Estimated by a model fitted to DFT

P4/mmm MnIr(112) on Pnnm PtGe2(010) by ML-r2SCAN+rVV10 → work of separation 3.13 J/m²